Predictions of a model fitted to DFT for known or invented materials (not calculations)

ML-HSE06 run on AlSc5Ba6AsP9 (space group R3m) finished: estimated bandgap = 0.69 eV